Estimates, from a fitted model

# ML-estimated lattice constant a [Å]; ML-estimated volume per atom [Å³ per atom]; ML-estimated heat of formation [eV per atom]
hexagonal SrAlBO3F2 (P-62c, #190) 5.17 11.23 -3.49
hexagonal lanthanum palladium antimonide LaPd2Sb (P63/mmc, #194) 5.35 21.5 -0.97
tetragonal terbium thallium fluoride Tb2Tl5F21 (P41212, #92) 7.0 13.74 -2.58
cubic lutetium nickel manganese oxide LuNi3Mn4O12 (Im-3, #204) 7.8 9.60 -1.99
tetragonal CeAlSi0.07Ge0.93 (I41md, #109) 4.35 22.5 -0.72
tetragonal manganese cobalt sulfide MnCo2S4 (I-4, #82) 9.1 16.11 -0.63
rhombohedral aluminum manganese tantalum oxide AlMn2TaO6 (R3, #146) 5.42 10.76 -2.80
rhombohedral tantalum nitride Ta3N2 (R-3m, #166) 3.73 12.25 -1.01
Cd4Zn3Si3SeO12 (P-43n) 9.1 14.68 -2.14
cubic SbPNi5 (Fd-3m, #227) 7.5 12.39 -0.39
cubic niobium bromide Nb2Br (Fd-3m, #227) 6.8 20.2 -0.50
hexagonal KNa3Ge12Sn2O30 (P6/mcc, #192) 9.9 13.61 -2.01
tetragonal ErAs2Pt2 (I4/mmm, #139) 4.16 17.83 -0.88
cubic nickel copper oxide Ni0.84Cu0.16O (Fm-3m, #225) 4.51 9.24 -1.19
tetragonal LaCdIO2 (I4/mmm, #139) 4.08 20.9 -2.40
cubic Yb-Ga-Ru compound YbGa2Ru (Fm-3m, #225) 6.5 17.13 -0.58